formula & symmetry & system & method & remark & result \\
\hline
β-Ga2O3/β-AlGaO3, pseudomorphic on β-AlIn0.25Ga0.75O3(010) & - & - & an ML model of a dielectric-dependent hybrid + spin-orbit coupling & this method failed a lab check & conduction band offset ΔEc (positive if lower in β-Ga2O3) 1.11 eV \\
EuRu4Sb12 & Im-3 & neutral Ru vacancy, Ru-rich & ML-DFT (r2SCAN) & - & ΔEf 1.80 eV \\